Properties predicted by machine learning for known or invented materials

compound & space group & system & method & remark & result \\
\hline
Ti5Cs3O11 & P21/m, No. 11 & - & ML-r2SCAN & - & mean linear thermal expansion at 300 K 11.8 ppm/K \\
Sr5GeSi2 & I4/mcm, No. 140 & - & ML-r2SCAN & - & bulk modulus 33.5 GPa \\
ordered Zn0.75Hg0.25 & P63/mmc, No. 194 & - & ML-r2SCAN & - & phonon-limited resistivity at 300 K 10.2 μΩ cm \\
RuIr7 & Fm-3m & - & ML-r2SCAN & - & formation energy -0.02 eV per atom \\
Cl in Au at 900 K & - & - & ML-r2SCAN & - & free energy of segregation to grain boundaries -0.50 eV \\
Sr7Ge2Te3 & C2/m & (010) surface & ML-r²SCAN+rVV10 & - & ionization energy 2.92 eV \\
AlGaN2 (0001) covered by scandium diboride & - & - & ML-r2SCAN & - & interface energy -0.61 J/m² \\
ferric niobate & I41md, No. 109 & Nb antisite on the Fe site (Nb_Fe) & ML-HSE06 & further charges may be stable & transition level above valence band (0/-1) 3.02 eV \\
MnBe2 & I4/mmm & (109) surface & ML-r2SCAN & - & work function 4.68 eV \\
Sc5As2Se & Pnma & - & ML-r²SCAN+rVV10 & - & plasma frequency 1.73 eV \\
Ti4C3P(10-12) surface & P63/mmc, No. 194 & - & ML-r2SCAN & - & surface energy 2.36 J/m² \\
IrCdK3Cs & P-31m, No. 162 & - & ML-r²SCAN+rVV10 & - & predicted band gap 0.00 eV \\
junction between In0.1875Al0.625Ga0.1875As and gallium arsenide on a (110) GaP substrate & - & - & ML-HSE06 + SOC & this method failed a lab check & hole barrier from the first layer into the second -0.25 eV \\
Sc6NiCu5O13(11-20) surface & P-6m2, No. 187 & - & ML-r2SCAN & - & surface energy 1.09 J/m² \\
trigonal magnesium iodide (0001)/tetragonal barium trisulfide (100) heterointerface, coincidence cell 2 & - & - & ML-r²SCAN+rVV10 with HSE06 band edges & - & valence offset (film less substrate) -1.03 eV \\
chromium (110)/pentatungsten trisilicide (101) & - & - & ML-r²SCAN+rVV10 & this method failed a lab check & work of separation 4.40 J/m² \\
boron arsenide (110) covered by HfGe & - & - & ML-r2SCAN & - & interface energy 0.83 J/m² \\
crystalline Zr3TiC4 on amorphous HfSiO4 & - & - & ML-r2SCAN & a learned potential made the glass; this method failed a lab check & effective work function 4.52 eV \\
AlW3O8 & P-1 & - & ML-r²SCAN+U & without LO-TO splitting & highest zone-center phonon 843 cm⁻¹ \\
Cd in Ir at 800 K & - & - & ML-r2SCAN & - & free energy of segregation to grain boundaries -0.79 eV \\
Ca4N2Te(001) surface & Cmcm, No. 63 & - & ML-r2SCAN & - & surface energy 0.70 J/m² \\
Zn-Si-W-O glass (cation ratio Zn:Si:W = 63:20:17) & - & - & ML-r²SCAN+rVV10 & a learned potential made the glass & density 5.20 g/cm³ \\
V3CrMn & C222 & - & ML-r2SCAN & - & shear modulus 76 GPa \\
Ra2HfTa2O12B2 & R-3, No. 148 & - & ML-r²SCANh & without LO-TO splitting & highest zone-center phonon 1228 cm⁻¹ \\